- H$_4$NO$_4$PZn [No. 33]: ML-HSE06 ε$_∞$ 2.45
- MgB2S4O16 [P21/c]: ML-r2SCAN+U and HSE06 ε$_∞$ 2.34
- CdIn$_2$S$_4$ [No. 227]: ML-r2SCAN r2SCAN high-frequency relative permittivity 6.36
- F$_2$O$_3$WZn [No. 12]: ML-r2SCANh ε$_∞$ 3.26
- KS$_3$ScZn [No. 63]: ML-HSE06 ε$_∞$ 4.74
- CrO$_6$SnW [No. 12]: ML-r2SCAN ε$_∞$ 6.01
- Ru$_2$Si$_3$ [No. 116]: ML-r2SCAN r2SCAN high-frequency relative permittivity 20.2
- AlLaO$_4$Sr [No. 19]: ML-r2SCAN r2SCAN high-frequency relative permittivity 3.73
- Ga$_2$Nb$_6$O$_{19}$Ti [No. 164]: ML-r2SCAN r2SCAN high-frequency relative permittivity 6.69
- YZr15V4Hg2N13O24 [R3]: ML-r2SCAN ε$_∞$ 6.91
- CsLaO2 [R-3m]: ML-HSE06 ε$_∞$ 3.63
- BiEr$_3$S$_6$ [No. 11]: ML-r2SCAN ε$_∞$ 7.53
- tetragonal Ga2CuAsS2 [I-4m2]: ML-r2SCAN ε$_∞$ 9.4
- Ba$_{16}$Ca$_3$MgO$_{48}$Re$_8$ [No. 166]: ML-HSE06 ε$_∞$ 4.10
- O$_8$P$_2$RbRh [No. 12]: ML-HSE06 ε$_∞$ 4.36
- Ag$_3$NbS$_2$Te$_2$ [No. 35]: ML-r2SCAN ε$_∞$ 5.98